Surrogate-model predictions

compound	functional	remark	ideal work of separation [J/m²]
rhombohedral PdCoO2 (01-12)/hexagonal Ru2B3 (10-10)	ML-estimated r2SCAN+rVV10	-	3.17
I-4 InPS4(100) on C2/c CaGa4O7(100)	ML-estimated r2SCAN+rVV10	-	1.08
B2 TiRe (100)/bcc V (100)	ML-estimated r2SCAN+rVV10	-	8.88
cubic KMgF3 (100)/cubic PbSe (100)	ML-estimated r2SCAN+rVV10	-	0.36
tetragonal Hf2Si (211)/tetragonal TiGa3 (001)	ML-estimated r2SCAN+rVV10	-	3.28
Fd-3m YIr2(111) on I-42d AgAlTe2(110)	ML-estimated r2SCAN+rVV10	this method failed a lab check: work of separation	1.99
cubic K2PtCl6 (100)/tetragonal LiOH (001)	ML-estimated r2SCAN+rVV10	-	0.24
cubic YIr2 (110)/L12 VIr3 (100)	ML-estimated r2SCAN+rVV10	-	5.11
fcc Al (110)/1T'-MoTe2 (001)	ML-estimated r2SCAN+rVV10	-	0.63
cubic BaNbO3 (110)/rhombohedral AlF3 (10-14)	ML-estimated r2SCAN+rVV10	this method failed a lab check: work of separation	1.52
hexagonal NbSe2 (0001)/chalcopyrite CuAlTe2 (103)	ML-estimated r2SCAN+rVV10	this method failed a lab check: work of separation	0.3
trigonal MgBr2 (0001)/cubic K2PdCl6 (111)	ML-estimated r2SCAN+rVV10	-	0.18
Fd-3m HfMo2(110) on Fm-3m SnTe(100)	ML-estimated r2SCAN+rVV10	this method failed a lab check: work of separation	3.16
Ni (111) on top of ReB2 (11−20) (rhenium diboride structure)	ML-estimated r2SCAN+rVV10	this method has passed no lab check, and failed one on pairs that react	4.77
P6/mmm TaB2(0001) on Fm-3m Rb2PbCl6(111)	ML-estimated r2SCAN+rVV10	this method failed a lab check: work of separation	2.4
tetragonal LaCuOS (001)/cubic CdS (110)	ML-estimated r2SCAN+rVV10	-	0.83